Machine-learning estimates, not calculations

[surrogate r2SCAN+rVV10] Pm-3m YMg(100) on Ima2 Sr2In2O5(100) (remark: this method failed a lab check: work of separation): work of separation = 4.37 J m⁻²
[surrogate r2SCAN+rVV10] DyH2(110) on a MgNb2O6(100) substrate (remark: this method failed a lab check: work of separation): work of separation = 1.62 J m⁻²